These calculated values have been blurred a little, so none is exact

{"compound": "baddeleyite-type hafnium oxide", "system": "substitutional tin on the hafnium site neighboring substitutional nitrogen on the oxygen site", "method": "approximate HSE06", "(4+/2+) thermodynamic transition level above the valence band edge [eV]": 1.31}